Rough figures, taken from calculations and perturbed at random

1. ferroelectric orthorhombic hafnium(IV) oxide, V_O–F_O center: approximate HSE06 hybrid DFT transition level above valence band (+1/0) 4.87 eV
2. α-Al2O3 (R-3c), Ge on Al's site next to Ti on Al's site: approximate HSE06 hybrid DFT transition level above valence band (-1/-2) 7.14 eV